A fitted model's guesses (not calculations).

Q: What does ML-r2SCAN give for the (1 1 0) Cr2GeO5 surface [No. 55]?
A: The ionization potential is 5.8 eV.

Q: What does ML-r2SCAN give for the (0 1 1) MgAg3F6 surface [No. 14] (from the bulk band edges)?
A: The ionization potential is 6.8 eV.

Q: What does ML-r2SCAN+rVV10 give for C35H33ClO4Te [No. 5]?
A: The effective mass of a hole (m*h) is 14 mₑ.

Q: What does ML-r2SCAN give for the (1 1 1) Nb3InBa4O12 surface [No. 229]?
A: The surface energy σ is 1.0 J/m2.